Machine-learning estimates, not calculations

Im-3m Nb(110) on F-43m GaN(110) by ML-predicted r2SCAN+rVV10 (remark: this method failed a lab check: work of separation) => separation work 3.7 J/m^2
Al(111)/V-terminated V3Si(111) (A15 structure) stack by ML-predicted r2SCAN+rVV10 (remark: this method has passed no lab check, and failed one on pairs that react) => ideal work of separation (W_sep) 3.4 J/m^2